Estimates for ideal, clean interfaces

{"formula": "Fm3̄m Al(111)/R3̄m AgInO₂(011̄2) stack", "xc": "estimated r2SCAN+rVV10", "remark": "this method failed a lab check: work of separation", "work of separation W_sep [J/m^2]": 1.67}
{"formula": "P-6m2 WC(10-11) on Cmc21 MoP2(010)", "xc": "estimated r2SCAN+rVV10", "work of separation W_sep [J/m^2]": 2.7}
{"formula": "I4̄2m Cu₂CdSiTe₄(001)/I4̄2d AgAlSe₂(101) stack", "xc": "estimated r2SCAN+rVV10", "work of separation W_sep [J/m^2]": 0.45}
{"formula": "P4/mbm Nb₃Si₂(100)/P4₁32 Ta₃Al₂C(100) stack", "xc": "estimated r2SCAN+rVV10", "work of separation W_sep [J/m^2]": 5.35}
{"formula": "P4/mmm MnIr(101)/C2/c Ta₂O₅(110) stack", "xc": "estimated r2SCAN+rVV10", "remark": "this method failed a lab check: work of separation", "work of separation W_sep [J/m^2]": 1.52}
{"formula": "P4₂/mnm GeO₂(110)/Pm3̄m BaSnO₃(110) stack", "xc": "estimated r2SCAN+rVV10", "work of separation W_sep [J/m^2]": 1.04}
{"formula": "P6₃/mmc La(0001)/P3̄m1 Co₂AlSi₂(011̄1) stack", "xc": "estimated r2SCAN+rVV10", "work of separation W_sep [J/m^2]": 2.74}
{"formula": "P6/mmm NdGa₂(101̄2)/P6₃/mmc C(0001) stack", "xc": "estimated r2SCAN+rVV10", "work of separation W_sep [J/m^2]": 0.62}